Na₃CuRu₄O₁₂ (space group R3, no. 146), neutral O monovacancy, μ_O at the O-rich limit
functional: ML-r2SCAN meta-GGA
energy of formation: 2.46 eV